Estimated by a model fitted to DFT

The As_Zr-Te_O complex in monoclinic ZrO2 was studied in ML-HSE06, where its Fermi-level-dependent binding energy at the host's own trapped hole's level equals -0.07 eV. One As atom in place of a host Mg atom adjacent to Ga on the O sublattice in rock-salt MgO was studied in estimated HSE06, where its stabilization energy of the pair in As_Mg(+1) + Ga_O(-1) → As_Mg–Ga_O(0) equals 2.6 eV. Within estimated HSE06, a complex of an extra Zn atom between lattice sites and one N atom in an interstitial position at nearest-neighbour separation in wurtzite ZnO is found to have a binding energy associated with N_i(-1) + Zn_i(+2) → N_i–Zn_i(+1) of 2.08 eV. A nearest-neighbor pair of S replacing an O atom and Be in place of one Sn atom in rutile SnO2 [P42/mnm] was studied in ML-predicted HSE06, where its charge-conserving binding energy for Be_Sn(0) + S_O(+4) → Be_Sn–S_O(+4) equals 5.17 eV. S replacing a Se atom beside K substituting for W in bulk 2H-WSe2 was studied in ML-predicted HSE06, where its binding energy at E_F = the conduction band's bottom equals 0.33 eV. Within ML-estimated HSE06, fluorine substituting for oxygen next to germanium at a scandium site in cubic Sc2O3 [Ia-3] is found to have a binding energy (attraction positive) for F_O(-1) + Ge_Sc(-1) → F_O–Ge_Sc(-2) of 1.1 eV. Cl occupying one N site and the C_N substitutional defect side by side in wurtzite GaN was studied in ML-predicted HSE06, where its binding energy (positive if they attract) (between neutral defects) equals 3.11 eV. The Sc_Zr substitutional defect next to Y at a site normally held by Hf in HfZrO4 [Pc] (an ordered alloy) was studied in ML-HSE06, where its binding energy with pair and constituents neutral equals 0.85 eV. The B_Ga-Ga_i pair in beta-Ga2O3 was studied in ML-predicted HSE06, where its fixed-charge binding energy for B_Ga(0) + Ga_i(+3) → B_Ga–Ga_i(+3) equals 1.6 eV. Be substituting for Al paired with a Li_Al substitution in zinc-blende AlAs was studied in ML-HSE06, where its binding energy (positive if they attract) (Be_Al(-1) + Li_Al(0) → Be_Al–Li_Al(-1)) equals 0.06 eV. Within ML-predicted HSE06, a complex of Sc in place of one Ti atom and Y on the Ti site in anatase TiO2 is found to have a pair binding energy for a Fermi level at mid-gap of -0.14 eV. One Sn atom in place of a host Si atom as a nearest neighbour of a single P atom replacing Si in β-Si3N4 [P63/m] was studied in surrogate HSE06, where its pair binding energy at total charge -1 equals 1.01 eV. Within ML-estimated HSE06, the O interstitial next to a single Mn interstitial in 3C-SiC is found to have a Fermi-level-dependent binding energy at the conduction band's bottom of 0.86 eV. The Zn_Cd-C_i complex in zinc-blende CdTe [F-43m] was studied in surrogate HSE06, where its association energy for Zn_Cd(0) + C_i(+2) → Zn_Cd–C_i(+2) equals 0.29 eV. Within ML-estimated HSE06, B on Hf's site next to interstitial Cu in monoclinic HfO2 is found to have a binding energy (positive if they attract) (B_Hf(-1) + Cu_i(+2) → B_Hf–Cu_i(+1)) of 2.1 eV. Within ML-estimated HSE06, the Hf_Al-Zn_Al complex in rhombohedral LaAlO3 is found to have a binding energy (positive if they attract) (Hf_Al(+1) + Zn_Al(-1) → Hf_Al–Zn_Al(0)) of 0.27 eV. The Be_C-Y_C complex in cubic diamond (C) was studied in ML-predicted HSE06, where its binding energy of the neutral pair equals 6.2 eV. Within ML-predicted HSE06, F replacing an As atom beside Cl at an As site in zinc-blende GaAs is found to have a complex binding energy for total charge +2 of 0.8 eV. One Be atom in place of a host Ga atom immediately neighbouring a single Na atom replacing Ga in zinc-blende GaSb was studied in ML-estimated HSE06, where its neutral-state association energy equals 0.3 eV. Interstitial H next to interstitial Si in diamond cubic Si [Fd-3m] was studied in ML-estimated HSE06, where its binding energy for E_F pinned at the valence band's top equals 1.21 eV. Within ML-predicted HSE06, the V_Al-N_i pair in wurtzite AlN is found to have a charge-neutral pair binding energy of 4.38 eV. Within surrogate HSE06, the Si_Ce-Si_Ce pair in ceria (CeO2) [Fm-3m] is found to have a binding energy of the neutral pair of 0.4 eV. Within ML-estimated HSE06, tellurium at a sulfur site beside gallium in place of one zinc atom in zinc-blende ZnS is found to have a binding energy (positive if they attract) (between neutral defects) of 0.27 eV. Within estimated HSE06, substitutional In on the Sr site and Si on the O sublattice on neighbouring sites in tetragonal SrTiO3 is found to have a binding energy (Fermi level at the conduction band's bottom) of 0.75 eV.